{"compound": "hexagonal Ti₅BSb₃", "space_group": "No. 193", "method": "ML-r2SCAN", "interband part of Im ε(ω) at a photon energy of 1.5 eV": 25.2}